Machine-learning estimates, not calculations

Within estimated HSE06, Al substituting for Zn in the first coordination shell of an extra In atom between lattice sites in crystalline InGaZnO4, with Ga and Zn ordered in rows (remark: shallow levels aren't counted) is found to have a +4/+2 charge-state transition energy above the VBM of 2.06 eV.